amorphous 81.7SiO₂–14.2Al₂O₃–4.1Ta₂O₅ (mol%) was studied in ML-DFT (r2SCAN) (remark: a learned potential made the glass), where its estimated band gap including tail states equals 4.20 eV. the Cs₂MgGe₄(010) surface in Cmcm was studied in ML-DFT (r2SCAN), where its valence band maximum below the vacuum level equals 2.35 eV.